Machine-learning estimates for materials that may not exist

Within ML-r²SCAN, Pd5Si (C2/m, No. 12) is found to have a minimum plasma frequency of 4.20 eV.

Within ML-r2SCAN+rVV10, Rb2N2P (Fmmm) is found to have a m_e* along c of 1.05 m₀.

CaBF4 (P212121) was studied in ML-r2SCAN+rVV10, where its F_vib(298 K) equals 41 meV/atom.

Within ML-r²SCAN, the (20-3) surface of TiCu2MoP5O18 (C2) is found to have an estimated band gap energy at the crystal face of 0.43 eV.